Learned estimates of DFT results for real and hypothetical materials:

Calculations on Be3Cd3LiMg6S14Sc in Pm with ML-HSE06 yield an estimated energy band gap of 3.5 eV.

With ML-HSE06, we obtain for Bi5Ge2Ni27S24Te9 in P4/mmm an estimated energy band gap of 0.0 eV.

With ML-HSE06, we obtain for AmO4Rb4 in C2/m an estimated energy band gap of 1.6 eV.

Calculations on Fe6O36SbY17 in P1 with ML-GW (G0W0 from HSE06) yield an estimated energy band gap of 3.2 eV.

With an ML model of an optimally tuned hybrid with spin-orbit coupling, we obtain for Ba3O12Sc2SrTa2 in Pn-3m an estimated energy band gap of 5.2 eV.

With ML-HSE06, we obtain for Eu3Nb3O14Rh2 in Cm an estimated energy band gap of 0.0 eV.

With ML-HSE06, we obtain for Bi18Mg6Sc2Ta9Y in C2/m an estimated energy band gap of 0.0 eV.

Calculations on HfO4Sn in P21/c with ML-HSE06 yield an estimated energy band gap of 4.3 eV.

Calculations on AsMg2N3 in C2/c with ML-DD-RSH-CAM yield an estimated energy band gap of 4.1 eV.

Calculations on Pb2Bi2Ga2Se2S in P-3m1 with ML-HSE06+D3 yield an estimated energy band gap of 0.0 eV.

Calculations on Bi7MoIn24S48 in Cm with ML-HSE06 yield an estimated energy band gap of 1.5 eV.

Calculations on Ga3O9Ra3Rh in R-3 with ML-HSE06 yield an estimated energy band gap of 3.4 eV.

Calculations on C10H18O2 in C2 with ML-HSE06 yield an estimated energy band gap of 6.1 eV.

With ML-HSE06, we obtain for CuInO5P in Pnma an estimated energy band gap of 4.0 eV.

Calculations on Cu7In8Se16Sn in I-4 with ML-HSEsol yield an estimated energy band gap of 0.0 eV.

With ML-HSE06, we obtain for CrLaO6Sb in Cc an estimated energy band gap of 2.8 eV.

Calculations on Ba2HoO6P in Fm-3m with ML-PBE0 (remark: 4f levels left out) yield an estimated energy band gap of 6.6 eV.

With ML-HSE06, we obtain for CaN2Sn in P212121 an estimated energy band gap of 2.4 eV.

Calculations on Ca2Ge5Na2O13 in C2/m with ML-DD-r²SCANH yield an estimated energy band gap of 6.9 eV.

Calculations on HfTe6 in Cmcm with ML-HSE06 yield an estimated energy band gap of 0.0 eV.

With ML-HSE06, we obtain for Bi2O5Ti in Pnma an estimated energy band gap of 3.5 eV.

Calculations on Fe2O7Ti2 in C2/m with ML-HSE06 yield an estimated energy band gap of 3.9 eV.

With ML-HSE06, we obtain for CdI6Zn2 in Fdd2 an estimated energy band gap of 3.7 eV.

Calculations on MgP2S6Zn in P21 with ML-HSE06 yield an estimated energy band gap of 3.8 eV.

With ML-HSE06, we obtain for Na6Ce3Np3C4O8 in R3 an estimated energy band gap of 1.2 eV.

With ML-HSE06, we obtain for Y6Bi5Te in Cm an estimated energy band gap of 0.0 eV.

Calculations on O4TiV in C2/m with ML-evGW0 yield an estimated energy band gap of 2.0 eV.

Calculations on BOs3 in R-3c with ML-HSE06 yield an estimated energy band gap of 0.0 eV.

With ML-HSE06, we obtain for Ca3OF6 in P-3 an estimated energy band gap of 5.6 eV.

With ML-HSE06, we obtain for MoO7Rb2Te in Pnma an estimated energy band gap of 4.3 eV.

With ML-HSE06, we obtain for AlO5Rb3Si in P-1 an estimated energy band gap of 5.1 eV.

Calculations on AlMo4S8 in R3m with ML-HSE06 yield an estimated energy band gap of 1.0 eV.